Task: estimate the ML-DFT-r2SCAN result for GaHf2O4 in Imm2.
Answer: cohesive energy E_c 6.85 eV/atom

Task: estimate the ML-DFT-r2SCAN result for CeNi₁₂Pu₃Tl₂ in R3̄m.
Answer: cohesive energy E_c 4.35 eV/atom

Task: estimate the ML-r2SCAN+rVV10 result for Co₂Cs₄S₅ in P1̄.
Answer: cohesive energy E_c 3.60 eV/atom

Q: What does ML-r2SCAN+rVV10 give for BaGa₂Sn in P4/nmm?
A: The cohesive energy E_c is 3.43 eV/atom.

Q: What does ML-DFT-r2SCAN give for Ag₂Pt₅Zn in I4/mmm?
A: The cohesive energy E_c is 4.63 eV/atom.

Q: What does ML-r2SCAN+rVV10 give for Ba₂PaS₆Sc in P2₁/c?
A: The cohesive energy E_c is 5.69 eV/atom.

Task: estimate the ML-DFT-r2SCAN result for N₂Si₂SrTi₃ in I4/mmm.
Answer: cohesive energy E_c 5.46 eV/atom

Task: estimate the ML-DFT-r2SCAN result for Ag₅AuCa in P4/mmm.
Answer: cohesive energy E_c 3.00 eV/atom